Surrogate-model predictions

At the estimated r²SCAN+rVV10 level, MgSe₂(110) with a NaAlF₄(010) overlayer shows an ideal work of separation of 0.2 J m-2.

According to estimated r²SCAN+rVV10, Ti₂O(0001) with a Sc₅Si₃(0001) overlayer has an ideal work of separation of 3.7 J m-2.

According to estimated r²SCAN+rVV10, c-BN(110) with a HfSi₂(010) overlayer (remark: this method failed a lab check: work of separation) has an ideal work of separation of 2.2 J m-2.

At the estimated r²SCAN+rVV10 level, HfW₂(100) with a ScB₂(11-20) overlayer shows an ideal work of separation of 5.5 J m-2.

At the estimated r²SCAN+rVV10 level, B₁₃C₂(01-15) with a Hf(0001) overlayer shows an ideal work of separation of 5.2 J m-2.

At the estimated r²SCAN+rVV10 level, Pm-3n Cr3Si(100) on F-43m AlSb(110) (remark: this method failed a lab check: work of separation) shows an ideal work of separation of 2.3 J m-2.

At the estimated r²SCAN+rVV10 level, ZnSe(111)B with a Rh(111) overlayer (remark: this method failed a lab check: work of separation) shows an ideal work of separation of 2 J m-2.

According to estimated r²SCAN+rVV10, CaZrO₃(100) with a Hf(10-11) overlayer (remark: this method failed a lab check: work of separation) has an ideal work of separation of 2.4 J m-2.

According to estimated r²SCAN+rVV10, P63/mmc Ta4AlC3(0001) on 6H SiC(0001)B (remark: this method failed a lab check: work of separation) has an ideal work of separation of 5.4 J m-2.

According to estimated r²SCAN+rVV10, DyCl₃(001) with a KSmS₂(0001) overlayer has an ideal work of separation of 0.3 J m-2.

At the estimated r²SCAN+rVV10 level, Y₃Ge₄(001) with a TaSi₂(10-11) overlayer shows an ideal work of separation of 2.3 J m-2.

At the estimated r²SCAN+rVV10 level, NbB₂(10-11) with a RuB₂(001) overlayer shows an ideal work of separation of 3.2 J m-2.

At the estimated r²SCAN+rVV10 level, TiSi₂(001) [Cmcm] with a TiC(100) overlayer shows an ideal work of separation of 2.3 J m-2.

According to estimated r²SCAN+rVV10, YSi(001) with an YRh₂(100) overlayer has an ideal work of separation of 3 J m-2.

At the estimated r²SCAN+rVV10 level, Pm-3m ScAl3(110) on F-43m InP(100) (remark: this method failed a lab check: work of separation) shows an ideal work of separation of 2.4 J m-2.

According to estimated r²SCAN+rVV10, TaGe₂(0001) with an YCu₅(11-21) overlayer has an ideal work of separation of 3 J m-2.

According to estimated r²SCAN+rVV10, P6222 TaGe2(10-11) on R-3 MnTiO3(01-12) (remark: this method failed a lab check: work of separation) has an ideal work of separation of 1.5 J m-2.

According to estimated r²SCAN+rVV10, ScB₂(10-11) with a Ti₄O₅(001) overlayer has an ideal work of separation of 2.8 J m-2.

At the estimated r²SCAN+rVV10 level, P63/mmc PtSb(10-11) on I4/mmm ZrH2(101) shows an ideal work of separation of 2.2 J m-2.

According to estimated r²SCAN+rVV10, Ni(111)/BaO(110) (remark: this method failed a lab check: a work of adhesion's change between two substrates) has an ideal work of separation of 1.3 J m-2.

According to estimated r²SCAN+rVV10, RbO(011) with a Cr₃C(010) overlayer (remark: this method failed a lab check: work of separation) has an ideal work of separation of 0.6 J m-2.

At the estimated r²SCAN+rVV10 level, Sb(0001) on YTaO4(010) (M′-fergusonite structure) (remark: this method failed a lab check: a work of adhesion's change between two substrates) shows an ideal work of separation of 0.3 J m-2.

At the estimated r²SCAN+rVV10 level, Ni(001) on HfSi(210) (FeB structure) (remark: this method has passed no lab check, and failed one on pairs that react) shows an ideal work of separation of 4.2 J m-2.

According to estimated r²SCAN+rVV10, In(101)/quartz-type GeO₂(0001) (remark: this method failed a lab check: a work of adhesion's change between two substrates) has an ideal work of separation of 0.4 J m-2.